1. monolayer PtTe2 on Pd(111): ML-r²SCAN+rVV10 with HSE06 band edges (remark: this method failed a lab check) Schottky barrier Φ_n 1.03 eV